Estimated by a model fitted to DFT

- monoclinic HfO2 (P21/c), nearest-neighbor pair of a Ni interstitial and a Si_Hf substitution: ML-estimated HSE06 neutral binding energy 1.39 eV
- θ-Al2O3, Te_O substitution next to a H_i interstitial: ML-predicted HSE06 stabilization energy of the pair in Te_O(0) + H_i(-1) → Te_O–H_i(-1) 0.33 eV
- monoclinic ZrO2, Nb_Zr substitutional defect as a nearest neighbour of the Mg_Zr substitutional defect: ML-estimated HSE06 complex binding energy for total charge -2 0.11 eV
- 4H-SiC, P on Si's site next to Se on C's site: estimated HSE06 binding energy, neutral complex from neutral partners 1.01 eV
- silicon, first-neighbour pair formed by an extra Fe atom between lattice sites and the Zn_Si substitutional defect: ML-predicted HSE06 binding energy of the complex formed via Zn_Si(-2) + Fe_i(+1) → Zn_Si–Fe_i(-1) 1.3 eV
- beta-Ga2O3 (C2/m), Na_i-Ni_i pair: surrogate HSE06 binding energy in the neutral charge state 0.16 eV